Estimates, from a fitted model

For each compound: ML-estimated enthalpy of formation ΔH_f [eV/atom]; ML-estimated average volume per atom [Å³]; ML-estimated polycrystalline shear modulus [GPa]
yttrium magnesium indium sulfide (Y₃Mg₃InS₉): -1.87, 23, 27
intermetallic SrMo₂: 0.27, 22, 35
RbCr₂Cl₃O₅: -1.57, 21, 6.9
magnesium gallium oxide (Mg₀.₁₇Ga₁.₈₃O₃): -2.33, 10.5, 78
H₂Ge₆: 0.07, 19.7, 29
cobalt rhodium oxide (Co₁.₉Rh₁.₁O₄): -1.21, 10.5, 55
NaTiAlH2O5: -2.49, 10.3, 46
intermetallic LaCo₃: -0.10, 16.0, 28
WI6: -0.14, 38, 7.2
Sr3Si3SbN5: -1.22, 16.2, 53
intermetallic Hf₅Pb₃: -0.36, 23, 39
niobium hydride (NbH₅): 0.05, 7.8, 23
intermetallic Y₂Ir: -0.66, 25, 23
NaBeF3: -3.38, 11.6, 22
vanadium copper fluoride (VCu₂F₆): -2.27, 12.6, 19
CaTi2O3.5F0.5: -3.28, 11.2, 76